Calculated results with some random noise added

A vacant O site beside a vacant Hf site in baddeleyite-type HfO2 was studied in approximate HSE06 (remark: v_Hf–v_O(-4) may not be converged; v_Hf(-4) may not be converged), where its binding energy (positive if they attract) (v_Hf(-4) + v_O(0) → v_Hf–v_O(-4)) equals 0.31 eV. Zn on the In sublattice immediately neighbouring a single Al atom replacing In in bixbyite In2O3 was studied in approximate HSE06, where its fixed-charge binding energy (q = -1) equals -0.27 eV. Within approximate HSE06, Ca on the Zr sublattice with the H interstitial as its nearest neighbour in monoclinic ZrO2 (space group P21/c) is found to have a binding energy of the pair in charge state -1 of 0.85 eV. Magnesium substituting for silicon beside a chlorine atom occupying a carbon site in 4H-SiC (space group P63mc) was studied in approximate HSE06, where its energy of the +1/0 transition above the valence band top equals 2.54 eV. One Te atom in place of a host Si atom next to substitutional N on the Si site in c-Si was studied in approximate HSE06, where its binding energy for all-neutral constituents equals 2.4 eV. Within approximate r2SCAN, the interstitial Ta atom, q = +2 in Al2O3 (corundum, unpaired electrons: 1) is found to have a kinetic barrier to long-range diffusion (along [0 0 1]) of 2.64 eV. Within approximate HSE06, the Mg_Ga-Sc_Ga pair in wurtzite GaN (space group P63mc) is found to have a ε(0/-1) referenced to the valence band edge of 0.19 eV. A complex of Hf replacing an Al atom and a S_N substitution in wurtzite AlN was studied in approximate HSE06, where its charge-neutral pair binding energy equals 1.27 eV. Within approximate HSE06, a boron atom occupying a silicon site beside an As_Si substitution in α-quartz SiO2 (remark: the host may rearrange around As_Si–B_Si(-2)) is found to have a 0/-2 thermodynamic level (from VBM) of 4.46 eV.